Estimated by a model fitted to DFT

With ML-estimated r2SCAN+rVV10, we obtain for a CuZn (110)/corundum-type gallium oxide (11−20) stack (remark: this method failed a lab check: a work of adhesion's change between two substrates) a separation work of 1.46 J/m^2.
Calculations on B2 PrMg (100) on top of cubic PtSn2 (110) with ML-estimated r2SCAN+rVV10 yield an ideal work of separation (W_sep) of 2.4 J/m^2.